Estimated by a model fitted to DFT

We ran estimated HSE06 on a complex of a Pt_Si substitution and a cobalt interstitial in 3C-SiC (remark: shallow levels aren't counted) and found that its location of ε(+2/+1) above the valence band edge is 0.15 eV.

When a nearest-neighbor pair of a Na_i interstitial and a K_i interstitial in Hf0.5Zr0.5O2 in hafnia's polar orthorhombic form, with Hf and Zr in alternate (001) planes is calculated with ML-predicted HSE06 (remark: shallow levels aren't counted), the +2/0 charge-state transition energy above the VBM is 5.05 eV.

We ran ML-estimated HSE06 on a vacant Al site immediately neighbouring the Al vacancy in α-Al2O3 (remark: shallow levels aren't counted) and found that its energy of the +1/0 transition above the valence band top is 0.92 eV.